# A fitted model's guesses for possibly hypothetical materials (not simulated directly)

* ZrGe₄O₁₀ in Pnna, v(O) migration, ion charge: -2, path: the easiest: ML-r2SCAN on a learned potential's paths activation energy for migration 1.12 eV
* La₄NiIr₂ in C2/m, v(Ir) migration, path: the easiest: ML-r2SCAN on a learned potential's paths activation energy for migration 1.40 eV
* YBiMoO₆ in P3̄1c, v(Bi) migration, ion charge: 2, path: the easiest: ML-HSE06 on a learned potential's paths activation energy for migration 2.13 eV
* Ca2HfO4 in Pbca, Ca migration by the vacancy mechanism, charge: 2, path: the easiest: ML-r2SCAN on a learned potential's paths activation energy for migration 1.09 eV
* LiVSi₂O₆ clinopyroxene in C2/c, Va(Li) migration, ion charge: 1, path: the easiest: ML-r2SCAN+U on a learned potential's paths activation energy for migration 1.72 eV
* MgMnTe4 in P21/c, Mg migration by the vacancy mechanism, charge: 2, path: the easiest: ML-r2SCAN+rVV10 on a learned potential's paths activation energy for migration 1.16 eV
* Mg₈CdHgSe₁₀ in P1̄, Mgᵢ diffusion, ion charge: 2, path: the easiest: ML-HSE06 on a learned potential's paths activation energy for migration 0.80 eV
* ZnZrN₂ in I4̄2d, Znᵢ diffusion, ion charge: 2, path: the easiest: ML-HSE06 on a learned potential's paths activation energy for migration 0.54 eV
* GaAsO₃ in Cm, v(O) migration, ion charge: -2, path: the easiest: ML-HSE06 on a learned potential's paths activation energy for migration 0.70 eV
* ordered In₀.₂₅Al₀.₇₅P in P4̄3m, Alᵢ diffusion, ion charge: 3, path: the easiest: ML-r2SCAN on a learned potential's paths activation energy for migration 1.66 eV
* Ru₄Sc₃B₂ in P4/mmm, v(B) migration, path: the easiest: ML-r2SCAN on a learned potential's paths activation energy for migration 2.61 eV
* Ba₃Cu₄Sb₄ in C2/m, Baᵢ diffusion, path: the easiest: ML-r2SCAN+rVV10 on a learned potential's paths activation energy for migration 0.73 eV
* TlAgSe in Pnma, Agᵢ diffusion, ion charge: 3, path: the easiest: ML-r2SCAN+rVV10 on a learned potential's paths activation energy for migration 0.14 eV
* SiTeSe in P1̄, Seᵢ diffusion, path: the easiest: ML-r2SCAN+rVV10 on a learned potential's paths activation energy for migration 0.49 eV
* Mn₂CoGe in Imm2, Mnᵢ diffusion, path: the easiest: ML-r2SCAN on a learned potential's paths activation energy for migration 0.46 eV
* Ca₅H₂Si₂O₈ in P2₁/c, v(O) migration, ion charge: -2, path: the easiest: ML-HSE06 on a learned potential's paths activation energy for migration 0.68 eV
* CeTh6PoTe2 in I4/mmm, Po migration by the interstitial mechanism, path: the easiest: ML-r2SCAN on a learned potential's paths activation energy for migration 0.91 eV
* InPbO4 in P21/c, In migration by the vacancy mechanism, charge: 3, path: the easiest: ML-HSE06 on a learned potential's paths activation energy for migration 1.94 eV
* CuCr₄VS₈ in P3m1, Va(Cu) migration, ion charge: 1, path: the easiest: ML-HSE06 on a learned potential's paths activation energy for migration 1.06 eV
* MoSn2 in P6222, Sn migration by the vacancy mechanism, path: the easiest: ML-r2SCAN on a learned potential's paths activation energy for migration 0.56 eV
* Y₅Al₃N₄ in P4/mbm, v(N) migration, path: the easiest: ML-r2SCAN on a learned potential's paths activation energy for migration 2.56 eV
* BeSiN2 in Pna21, Be migration by the interstitial mechanism, charge: 2, path: the easiest: ML-r2SCAN on a learned potential's paths activation energy for migration 0.83 eV
* YbDy₂AsO₇ in I4₁/a, Ybᵢ diffusion, ion charge: 2, path: the easiest: ML-r2SCAN on a learned potential's paths activation energy for migration 1.46 eV
* Mo₄Ni₂O in P6₃/m, v(O) migration, path: the easiest: ML-r2SCAN on a learned potential's paths activation energy for migration 2.49 eV
* MgSi₄O₉ in Pmn2₁, Mgᵢ diffusion, ion charge: 2, path: the easiest: ML-HSE06 on a learned potential's paths activation energy for migration 1.59 eV
* GeB₂ in P6/mmm, v(B) migration, path: the easiest: ML-r2SCAN on a learned potential's paths activation energy for migration 1.29 eV
* YTiTaO₆ in P2₁/c, v(Ti) migration, ion charge: 1, path: the easiest: ML-HSE06 on a learned potential's paths activation energy for migration 2.30 eV
* Sc₃GeS₂ in P6₃22, Sᵢ diffusion, path: the easiest: ML-r2SCAN on a learned potential's paths activation energy for migration 0.85 eV
* Sc3YS6 in Ia-3, Sc migration by the interstitial mechanism, charge: 3, path: the easiest: ML-r2SCAN on a learned potential's paths activation energy for migration 1.72 eV
* ordered Na₀.₄Li₀.₆Ni in R3̄m, v(Li) migration, path: the easiest: ML-r2SCAN on a learned potential's paths activation energy for migration 0.39 eV
* Sc₂Al₃Zn₅O₁₄ in R3, v(O) migration, ion charge: -2, path: the easiest: ML-r2SCAN on a learned potential's paths activation energy for migration 0.96 eV
* Sc₃TiAs₄ in Pm3̄m, v(As) migration, path: the easiest: ML-r2SCAN on a learned potential's paths activation energy for migration 2.48 eV